{"compound": "Bi7VSc9Te3Cl5(001)", "space_group": "P4/mmm", "method": "ML-r2SCAN meta-GGA", "CO adsorption energy using the regularized-restored SCAN (r²SCAN) functional [eV]": -0.4}
{"compound": "SnAl2HfTe8", "space_group": "I222", "system": "pair of Hf_Sn and Sn_Hf antisite defects, charge: 0", "method": "ML-r²SCAN+rVV10", "antisite pair formation energy (nearby sites) [eV]": 0.5}
{"compound": "amorphous Zr80Hf15Mg5 oxide", "method": "ML-r2SCAN meta-GGA", "remark": "a learned potential made the glass", "static k value": 23}
{"compound": "InLaO3", "space_group": "P63cm", "system": "pair of In_La and La_In antisite defects, charge: 0", "method": "ML-r2SCAN meta-GGA", "antisite pair formation energy (nearby sites) [eV]": 1.3}
{"compound": "GaY4PTe2", "space_group": "P2/m", "method": "ML-r²SCAN+rVV10", "estimated band gap [eV]": 0.0}
{"compound": "Sn2Ag3Si3P6", "space_group": "I-43m", "system": "O incorporated on the P sublattice", "method": "ML-HSE06 hybrid DFT", "remark": "further charges may be stable", "E(0/-) - E_VBM [eV]": 0.1}
{"compound": "Zr3Co8Ir", "space_group": "R3m", "method": "ML-r2SCAN meta-GGA", "bulk modulus B_0 [GPa]": 185}
{"compound": "VMgCaF6", "space_group": "P-31c", "method": "ML-PBEsol+U", "static dielectric constant κ": 5.8}
{"compound": "CaSr4O5", "space_group": "I4/m", "system": "O monovacancy", "method": "ML-DD-RSH-CAM", "remark": "further charges may be stable", "E(+/0) - E_VBM [eV]": 5.0}
{"compound": "cubic ScAs(100)/cubic SrPd2(111)", "method": "ML-r²SCAN+rVV10", "remark": "this method failed a lab check", "work per unit area to separate the interface into two free surfaces [J/m^2]": 1.4}
{"compound": "interface between crystalline HfTa and a-ZrO2, interfacial oxygen 4.5 nm⁻²", "method": "ML-r2SCAN meta-GGA", "remark": "a learned potential made the glass", "W_sep (unrelaxed) [J/m^2]": 3.7}
{"compound": "VS2 contact to 1L phosphorene", "method": "ML-r²SCAN+rVV10 with HSE06 band edges", "remark": "this method failed a lab check", "n-type Schottky barrier [eV]": 1.3}
{"compound": "La6Ge2RuS14", "space_group": "P3", "method": "ML-r2SCAN meta-GGA", "estimated band gap [eV]": 1.4}
{"compound": "CaSnTeI5", "space_group": "P21/m", "method": "ML-HSE06 hybrid DFT", "high-frequency dielectric constant ε_∞": 5.9}
{"compound": "Sr4Mn2WMoO12", "space_group": "P-1", "method": "ML-r²SCAN+U", "estimated band gap [eV]": 0.9}
{"compound": "amorphous Ni87Si6P7", "method": "ML-r2SCAN meta-GGA", "remark": "a learned potential made the glass; the modulus is about 15% above a fully relaxed glass's", "tensile modulus [GPa]": 123}